Neural-network predictions for known or invented materials (not calculations)

With ML-r2SCAN+rVV10 shifted to the HSE06 gap, we obtain for Rb2Ag2ThSe4 [C2/m] a direct optical absorption coefficient α at λ = 589 nm of 0.1 per μm.

Calculations on FrAg3Br4 [Cmmm] with ML-r2SCAN+rVV10 shifted to the HSE06 gap yield a direct optical absorption coefficient α at λ = 589 nm of 0.0 per μm.

With ML-r2SCAN+rVV10 shifted to the HSE06 gap, we obtain for Cd2I3Cl [C2/m] a direct optical absorption coefficient α at λ = 589 nm of 0.0 per μm.

With ML-r2SCAN+U+rVV10 shifted to the HSE06 gap, we obtain for KTlFe2Cl8 [C2/m] a direct optical absorption coefficient α at λ = 589 nm of 0.0 per μm.

With ML-r2SCAN+U shifted to the HSE06 gap, we obtain for LiMnHP3O10 [C2] a direct optical absorption coefficient α at λ = 589 nm of 0.0 per μm.

Calculations on Ag2Cd3Br8 [C2/m] with ML-r2SCAN+rVV10 shifted to the HSE06 gap yield a direct optical absorption coefficient α at λ = 589 nm of 0.0 per μm.

With ML-r2SCAN shifted to the HSE06 gap, we obtain for KLaTa2O7 [P4_122] a direct optical absorption coefficient α at λ = 589 nm of 0.0 per μm.

Calculations on Tl2Bi2SnO6 [P-3] with ML-r2SCAN+rVV10 shifted to the HSE06 gap yield a direct optical absorption coefficient α at λ = 589 nm of 0.0 per μm.

Calculations on HgAs2 [I4122] with ML-r2SCAN+rVV10 shifted to the HSE06 gap yield a direct optical absorption coefficient α at λ = 589 nm of 22.2 per μm.

With ML-r2SCAN+U shifted to the HSE06 gap, we obtain for CaMnAl4SnO11 [Cc] a direct optical absorption coefficient α at λ = 589 nm of 0.0 per μm.

With ML-r2SCAN+rVV10 shifted to the HSE06 gap, we obtain for NbH13S13BrO [P-1] a direct optical absorption coefficient α at λ = 589 nm of 0.0 per μm.

With ML-r2SCAN+rVV10 shifted to the HSE06 gap, we obtain for ZnPO2Br [P2_1/m] a direct optical absorption coefficient α at λ = 589 nm of 0.0 per μm.

With ML-r2SCAN shifted to the HSE06 gap, we obtain for Li3V8Bi2C2O26 [P2_1/c] a direct optical absorption coefficient α at λ = 589 nm of 0.3 per μm.

With ML-r2SCAN+rVV10 shifted to the HSE06 gap, we obtain for Sr3S2Cl2 [C2/m] a direct optical absorption coefficient α at λ = 589 nm of 0.0 per μm.

With ML-r2SCAN+rVV10 shifted to the HSE06 gap, we obtain for Sr3Si2As4 [P2_1/c] a direct optical absorption coefficient α at λ = 589 nm of 4.6 per μm.

Calculations on CoRhF6 [R3] with ML-r2SCAN+U shifted to the HSE06 gap yield a direct optical absorption coefficient α at λ = 589 nm of 18.3 per μm.

Calculations on C18H17ClO2Se [P-1] with ML-r2SCAN+rVV10 shifted to the HSE06 gap yield a direct optical absorption coefficient α at λ = 589 nm of 0.0 per μm.

With ML-r2SCAN shifted to the HSE06 gap, we obtain for KRbSrF11 [P-1] a direct optical absorption coefficient α at λ = 589 nm of 0.0 per μm.

With ML-r2SCAN shifted to the HSE06 gap, we obtain for Be4AlSnN5 [P-1] a direct optical absorption coefficient α at λ = 589 nm of 0.0 per μm.

Calculations on YAs5O14 [C2/c] with ML-r2SCAN shifted to the HSE06 gap yield a direct optical absorption coefficient α at λ = 589 nm of 0.0 per μm.

Calculations on HfGaSbF8 [P2_1/c] with ML-r2SCAN shifted to the HSE06 gap yield a direct optical absorption coefficient α at λ = 589 nm of 0.0 per μm.

With ML-r2SCAN+U shifted to the HSE06 gap, we obtain for SrV2F12 [C2/c] a direct optical absorption coefficient α at λ = 589 nm of 0.0 per μm.

With ML-r2SCAN+rVV10 shifted to the HSE06 gap, we obtain for La2ZnNiS5 [Pbcm] a direct optical absorption coefficient α at λ = 589 nm of 1.4 per μm.

With ML-r2SCAN shifted to the HSE06 gap, we obtain for Sr2(PO4)(OH) [Pm] a direct optical absorption coefficient α at λ = 589 nm of 0.0 per μm.

With ML-r2SCAN+rVV10 shifted to the HSE06 gap, we obtain for NpMg2F8 [C2/m] a direct optical absorption coefficient α at λ = 589 nm of 0.0 per μm.

Calculations on Cs2TlSb2Br9 [P-3m1] with ML-r2SCAN+rVV10 shifted to the HSE06 gap yield a direct optical absorption coefficient α at λ = 589 nm of 0.0 per μm.

With ML-r2SCAN+rVV10 shifted to the HSE06 gap, we obtain for CsKBe2As2 [P-3m1] a direct optical absorption coefficient α at λ = 589 nm of 0.4 per μm.

With ML-r2SCAN+rVV10 shifted to the HSE06 gap, we obtain for FrK3AcSc3Sn4Te12 [P3m1] a direct optical absorption coefficient α at λ = 589 nm of 18.1 per μm.

With ML-r2SCAN shifted to the HSE06 gap, we obtain for Ca(BBr4)2 [I-42d] a direct optical absorption coefficient α at λ = 589 nm of 0.0 per μm.

Calculations on BiP3Se6 [P2_1/m] with ML-r2SCAN+rVV10 shifted to the HSE06 gap yield a direct optical absorption coefficient α at λ = 589 nm of 23.8 per μm.

Calculations on Rb3Ce2NaS6 [C2/m] with ML-r2SCAN+rVV10 shifted to the HSE06 gap yield a direct optical absorption coefficient α at λ = 589 nm of 0.0 per μm.

With ML-r2SCAN+rVV10 shifted to the HSE06 gap, we obtain for Sr6Bi3Sb [P2_1/c] a direct optical absorption coefficient α at λ = 589 nm of 24.0 per μm.